Estimates, from a fitted model

For each compound: ML-estimated electrical resistivity [μΩ cm]; ML-estimated polycrystalline bulk modulus [GPa]; ML-estimated Youngs modulus [gigapascals]; ML-estimated formation enthalpy [eV/atom]; ML-estimated melting point T_m [kelvins]
Er4AlFe2Ge4 (erbium aluminum iron germanide) = 199 101 146 -0.71 1600
Ga9Ni3P = 29.8 105 132 -0.33 890
BReSi0.8Pd0.2 = 60 287 369 -0.37 2100
PrPtSb2 = 103 92 95 -0.98 1600
AgS4V2 = 618 91 67 -0.82 1400
Rh0.77Pb2.23 intermetallic = 85 65 58 -0.14 830
TmNiMn4Ge2 (thulium nickel manganese germanide) = 230 105 159 -0.41 1500
HfMoB4 (hafnium molybdenum boride) = 17.7 266 515 -0.71 2900
Ni2Re2O7 (nickel rhenium oxide) [Fd-3m] = 151 230 236 -1.49 1600
CdCu2As2 (cadmium copper arsenide) = 57 75 66 -0.09 950
Mo0.08W0.92C1.007 (molybdenum tungsten carbide) = 22.0 393 651 -0.22 3300
HfTa2 intermetallic = 51 147 117 -0.05 2600
B2ClNdNi2 = 64 124 151 -0.85 1600
Ni4S (nickel sulfide) = 60 166 166 -0.18 1300
TbHg2 [P6/mmm] = 45.2 71 87 -0.53 1400
CsP2Rh2 = 67 55 93 -0.83 1500
Ce11La9Pd4 intermetallic = 159 30.3 36.8 -0.30 930
TiPt2Sb (titanium platinum antimonide) = 120 172 104 -0.74 1600
Ni0.0588Co2.8812Ge = 51 192 175 -0.15 1300
SrCoSi (strontium cobalt silicide) = 46.6 34.1 69 -0.47 1400
TiOV = 102 195 241 -1.90 2200
GaRh2 intermetallic = 70 210 189 -0.48 1600
EuIr5 = 36.4 217 269 -0.20 2300
LaCrSi4 (lanthanum chromium silicide) = 112 106 179 -0.46 1500
Sr3Bi4Ir4 = 236 84 85 -0.44 1500
ZrSiSb [P4/nmm] = 32.5 108 199 -0.73 1800
titanium diarsenide = 128 125 191 -0.71 1500
MgSi3Pd [Cmmm] = 52 105 121 -0.32 1200
ZrPS [P4/nmm] = 116 122 171 -1.46 1800
SrCr2Sb2 (strontium chromium antimonide) = 55 51 58 -0.44 1400